Estimated by a model fitted to DFT

| Formula | Functional | Remark | Work of separation [J/m²] |
|---|---|---|---|
| α-Th(111) on zinc-blende silver iodide (111)A | ML-estimated r²SCAN+rVV10 | this method failed a lab check: work of separation | 1.39 |
| orthorhombic copper monotelluride (001) on hexagonal ruthenium(10-10) | ML-estimated r²SCAN+rVV10 | - | 2.06 |